Estimated by a model fitted to DFT

With estimated r2SCAN+rVV10, we obtain for tetragonal KAgO (101) with a hexagonal WS<sub>2</sub> (0001) overlayer a work of separation of 0.2 J/m².

Calculations on trigonal CaCd<sub>2</sub>Sb<sub>2</sub> (10-11) with a monoclinic MoO<sub>2</sub> (10-1) overlayer with estimated r2SCAN+rVV10 (remark: this method failed a lab check: work of separation) yield a work of separation of 0.8 J/m².

Calculations on I4/mmm TiAl3(101) on Pm-3m TiIr3(100) with estimated r2SCAN+rVV10 yield a work of separation of 5.3 J/m².

With estimated r2SCAN+rVV10, we obtain for P63/mmc BaAgP(0001) on Fm-3m Mg2Si(111) a work of separation of 0.8 J/m².

Calculations on P-3m1 La2O2Se(01-11) on P63mc PbI2(0001) with estimated r2SCAN+rVV10 yield a work of separation of 0.2 J/m².

Calculations on bcc Cr (100) with an orthorhombic Ag<sub>3</sub>Sn (100) overlayer with estimated r2SCAN+rVV10 yield a work of separation of 2.4 J/m².

Calculations on cubic TlBr (100) with an orthorhombic SrBi<sub>2</sub>Ta<sub>2</sub>O<sub>9</sub> (100) overlayer with estimated r2SCAN+rVV10 yield a work of separation of 0.4 J/m².

Calculations on Pm-3n Mo3Ge(100) on F-43m BeTe(100) with estimated r2SCAN+rVV10 (remark: this method failed a lab check: work of separation) yield a work of separation of 2.1 J/m².

Calculations on cubic KBr (110) with a rhombohedral CaCN<sub>2</sub> (01-12) overlayer with estimated r2SCAN+rVV10 yield a work of separation of 0.4 J/m².

With estimated r2SCAN+rVV10, we obtain for an Au(111)/K₂PtCl₄(001) junction (remark: this method failed a lab check: work of separation) a work of separation of 0.2 J/m².

Calculations on orthorhombic PdP<sub>2</sub>O<sub>6</sub> (210) with an orthorhombic YGe<sub>3</sub> (010) overlayer with estimated r2SCAN+rVV10 (remark: this method failed a lab check: work of separation) yield a work of separation of 3.3 J/m².

With estimated r2SCAN+rVV10, we obtain for face-centered cubic Pb (110) with a hexagonal YSi<sub>2</sub> (11-20) overlayer a work of separation of 1 J/m².

With estimated r2SCAN+rVV10, we obtain for cubic Li<sub>2</sub>Te (111) with an orthorhombic Bi<sub>2</sub>SiO<sub>5</sub> (100) overlayer a work of separation of 0.9 J/m².

Calculations on H-phase Ti<sub>2</sub>AlN (0001) with a cubic ZrMo<sub>2</sub> (110) overlayer with estimated r2SCAN+rVV10 yield a work of separation of 4.3 J/m².

Calculations on Pm-3m YAg(110) on P-6m2 ZrTe(10-11) with estimated r2SCAN+rVV10 yield a work of separation of 2.2 J/m².

With estimated r2SCAN+rVV10, we obtain for Cmcm Hf3AlN(021) on P21/m In6S7(001) (remark: this method failed a lab check: work of separation) a work of separation of 2.5 J/m².